{"formula": "NaLa2MnCr2N7", "sg": "Cm, monoclinic", "xc": "ML-r2SCAN", "remark": "without LO-TO splitting", "maximum zone-center phonon frequency (no LO-TO splitting) [cm⁻¹]": 852}